Machine-learning estimates, not calculations

According to ML-estimated r2SCAN+rVV10, MoSi2 (001) (I4/mmm) grown on Mo2GaC (10-12) (P6_3/mmc) has a work of separation of 3.08 J/m².
At the ML-estimated r2SCAN+rVV10 level, P63/mmc AuSn(0001) on I4/m Nb5Te4(100) shows a work of separation of 1.09 J/m².
At the ML-estimated r2SCAN+rVV10 level, Fm-3m Co2MnSi(110) on F-43m LiZnN(110) (remark: this method failed a lab check: work of separation) shows a work of separation of 2.03 J/m².
According to ML-estimated r2SCAN+rVV10, Al (110) (Fm-3m) grown on Ca (110) (Fm-3m) has a work of separation of 1.74 J/m².
According to ML-estimated r2SCAN+rVV10, Re (0001) (P6_3/mmc) grown on Nb2Se (100) (C2/m) has a work of separation of 2.98 J/m².
At the ML-estimated r2SCAN+rVV10 level, P21/c MoO2(010) on Cmc21 Ag2GeS3(100) (remark: this method failed a lab check: work of separation) shows a work of separation of 0.47 J/m².
According to ML-estimated r2SCAN+rVV10, Fe (100) (Im-3m) grown on Nb3B2 (100) (P4/mbm) has a work of separation of 4.86 J/m².
At the ML-estimated r2SCAN+rVV10 level, ZrRu (100) (Pm-3m) grown on NiSb2 (101) (Pnnm) shows a work of separation of 3.16 J/m².
At the ML-estimated r2SCAN+rVV10 level, YNi2 (100) (Fd-3m) grown on Al2O3 (11-23) (R-3c) (remark: this method failed a lab check: work of separation) shows a work of separation of 2.56 J/m².
According to ML-estimated r2SCAN+rVV10, Ir (111) (Fm-3m) grown on Ag2BaSnS4 (100) (I222) (remark: this method failed a lab check: work of separation) has a work of separation of 1.97 J/m².
According to ML-estimated r2SCAN+rVV10, Nb5Si3 (101) (I4/mcm) grown on NdZn (110) (Pm-3m) has a work of separation of 2.86 J/m².
At the ML-estimated r2SCAN+rVV10 level, Pm-3m ErMg(100) on I4/mmm Sr2TiO4(001) (remark: this method failed a lab check: work of separation) shows a work of separation of 2.31 J/m².
According to ML-estimated r2SCAN+rVV10, SnF3 (100) (Fm-3m) grown on Na3OCl (110) (Pm-3m) has a work of separation of 0.46 J/m².
At the ML-estimated r2SCAN+rVV10 level, P6222 CrSi2(10-10) on F-43m CdTe(100) shows a work of separation of 1.39 J/m².
According to ML-estimated r2SCAN+rVV10, Sr (0001) (P6_3/mmc) grown on Rb2S3 (110) (Cmc2_1) (remark: this method failed a lab check: work of separation) has a work of separation of 1.92 J/m².
At the ML-estimated r2SCAN+rVV10 level, ScRh3 (111) (Pm-3m) grown on Li (111) (Im-3m) shows a work of separation of 2.32 J/m².
According to ML-estimated r2SCAN+rVV10, YCo5 (11-21) (P6/mmm) grown on Pd2B (010) (Pnnm) has a work of separation of 3.59 J/m².
At the ML-estimated r2SCAN+rVV10 level, P4/mmm FePt(100) on P63/mmc Pm(0001) shows a work of separation of 4.32 J/m².
According to ML-estimated r2SCAN+rVV10, Pbcn Mo2C(010) on Pnnm CuSe2(001) has a work of separation of 2.89 J/m².
According to ML-estimated r2SCAN+rVV10, VIr3 (100) (Pm-3m) grown on MnPt (001) (P4/mmm) has a work of separation of 5.26 J/m².
At the ML-estimated r2SCAN+rVV10 level, I4/mmm SrGa4(112) on P42/mnm MnO2(100) (remark: this method failed a lab check: work of separation) shows a work of separation of 1.71 J/m².
At the ML-estimated r2SCAN+rVV10 level, Pt5Se4 (001) (P2_1/c) grown on HoMg (110) (Pm-3m) shows a work of separation of 2.97 J/m².
At the ML-estimated r2SCAN+rVV10 level, MoC (11-20) (P-6m2) grown on B (01-12) (R-3m) (remark: this method failed a lab check: work of separation) shows a work of separation of 4.45 J/m².
At the ML-estimated r2SCAN+rVV10 level, LiI (100) (Fm-3m) grown on MoO3 (100) (Pnma) shows a work of separation of 0.25 J/m².
According to ML-estimated r2SCAN+rVV10, Rb2S (111) (Fm-3m) grown on CaTe (100) (Fm-3m) has a work of separation of 0.22 J/m².
According to ML-estimated r2SCAN+rVV10, Pd13Te3 (111) (Fd-3m) grown on AlTi4N3 (0001) (P6_3/mmc) has a work of separation of 4.34 J/m².
At the ML-estimated r2SCAN+rVV10 level, P63/mmc Sc2O2S(0001) on Fdd2 Ba3P4(100) shows a work of separation of 0.83 J/m².
According to ML-estimated r2SCAN+rVV10, MoSi2 (001) (I4/mmm) grown on TaRu (110) (P4/mmm) has a work of separation of 4.47 J/m².
According to ML-estimated r2SCAN+rVV10, R-3m LaCuO2(01-12) on P-3m1 SnS2(0001) has a work of separation of 0.58 J/m².
According to ML-estimated r2SCAN+rVV10, Pm-3m SrHg(100) on P4/mbm Nb3Si2(100) has a work of separation of 2.07 J/m².
At the ML-estimated r2SCAN+rVV10 level, CuTe (001) (Pmmn) grown on Sr (10-11) (P6_3/mmc) shows a work of separation of 1.61 J/m².
At the ML-estimated r2SCAN+rVV10 level, Zn2SnO4 (001) (Imma) [spinel (100)] grown on LiF (100) (Fm-3m) shows a work of separation of 0.67 J/m².